# Learned estimates of DFT results (not first-principles results)

At the ML-r²SCAN+rVV10 level, Rb2NaSbCl6 (Fm-3m, cubic) (at 300 K) shows an isotopically pure κph of 0.51 W/m·K.

At the ML-r²SCAN level, GaP3O9 (P21/c, monoclinic) (at 300 K) shows an isotopically pure κph of 1.96 W/m·K.

According to ML-r²SCAN+U, BaNiGe6B14I2O28 (C2) (at 300 K) has an isotopically pure κph of 2.76 W/m·K.

According to ML-r²SCAN, Ca3Hf2ZrN6 (C2/m, monoclinic) (at 300 K) has an isotopically pure κph of 9.8 W/m·K.

According to ML-r²SCAN+rVV10, Y2Te2S (Immm, orthorhombic) (at 300 K) has an isotopically pure κph of 4.7 W/m·K.

According to ML-r²SCAN, Gd3AsO7 (Cmc21, orthorhombic) (at 300 K) has an isotopically pure κph of 2.84 W/m·K.

According to ML-r²SCAN+rVV10, Cu3Al4PS6 (R3, rhombohedral) has an isotopically pure average lattice thermal conductivity at 300 K (r2SCAN, BTE) of 6.7 W/m·K.

According to ML-r²SCAN, Cu2SiS3 (Cc, monoclinic) (temperature: 300) has an isotopically pure average lattice thermal conductivity at 300 K (r2SCAN, BTE) of 4.5 W/m·K.

According to ML-r²SCAN, ordered Mg2Ge0.0625Si0.9375 (Im-3m, cubic) has an isotopically pure average lattice thermal conductivity at 300 K (r2SCAN, BTE) of 3.3 W/m·K.

At the ML-r²SCAN+rVV10 level, K2Cu2US4 (C2/m, monoclinic) shows an isotopically pure average lattice thermal conductivity at 300 K (r2SCAN, BTE) of 2.00 W/m·K.

According to ML-r²SCAN, DyLuO2S (R3m, rhombohedral) (at 300 K) has an isotopically pure κph of 16.9 W/m·K.

At the ML-r²SCAN level, Th(HSO4)2(SO4) (P-1, triclinic) (at 300 K) shows an isotopically pure κph of 1.20 W/m·K.